Estimates, from a fitted model

For each compound: ML-estimated electronic permittivity; ML-estimated Debye characteristic temperature [K]; ML-estimated coefficient of thermal conductivity [W/(m K)]; ML-estimated modulus of rigidity [gigapascals]
Cr2CdGe2Se6 | 11.4, 230, 1.26, 24.4
BaGd2O4 | 4.20, 350, 1.76, 56
MnBi0.23Sb1.77Te4 (R-3m) | 31.4, 170, 1.13, 18.1
Al0.64In0.13Ga0.23O0.06N0.94 | 4.45, 700, 10.9, 105